## In4Ga4Sn8S5O15 (P21)
ML-GW (G0W0 from r2SCAN) results
predicted E_gap: 2.60 eV